# Predictions of a model fitted to DFT for possibly hypothetical materials (not simulated directly)

When melt-quenched amorphous (BaO)<sub>0.541</sub>(Al<sub>2</sub>O<sub>3</sub>)<sub>0.176</sub>(SiO<sub>2</sub>)<sub>0.141</sub>(SrO)<sub>0.141</sub> is calculated with ML-r2SCAN+rVV10 (remark: a learned potential made the glass), the tensile modulus is 55 GPa.

When the In<sub>x</sub>Al<sub>1−x</sub>As (x = 0.4375)/In<sub>0.3125</sub>Al<sub>0.6875</sub>As<sub>0.3125</sub>P<sub>0.6875</sub> heterojunction on a (001) InP substrate is calculated with ML-HSE06 with spin–orbit coupling (remark: this method failed a lab check), the ΔE<sub>v</sub> (In<sub>0.4375</sub>Al<sub>0.5625</sub>As relative to In<sub>0.3125</sub>Al<sub>0.6875</sub>As<sub>0.3125</sub>P<sub>0.6875</sub>) is 0.15 eV.

We ran ML-r2SCAN+U on Cu3BaO4 in C2/c and found that its bulk modulus K is 97 GPa.

When Br<sub>2</sub>Cd<sub>2</sub>Mn<sub>4</sub>Sn in P-3m1 is calculated with ML-r2SCAN, from the Fermi surface, the average unscreened plasma frequency is 2.65 eV.

We ran ML-r2SCAN+rVV10 on AlBiSn<sub>2</sub> in P3m1 and found that its shear modulus G is 18.9 GPa.

We ran ML-r2SCAN+rVV10 on AgBi<sub>3</sub>GeSbSr<sub>4</sub> in P31m and found that its ΔE<sub>f</sub> is -0.83 eV per atom.

We ran ML-r²SCAN on Cu<sub>2</sub>MgSe<sub>4</sub>Si in I-42m and found that its ΔE<sub>f</sub> is -0.63 eV per atom.

When monolayer MoSSe (Se side down) on Ga(010) is calculated with ML-r2SCAN+rVV10, the unrelaxed interfacial cleavage energy is 0.38 J m⁻².